According to ML-r2SCAN+rVV10, amorphous Al77Hf12Ti11 oxide (remark: a learned potential made the glass) has a formation energy of -3.3 eV/atom.

At the ML-HSE06 level, Na3Ag5F8 [R-3m] shows an electronic permittivity of 2.8.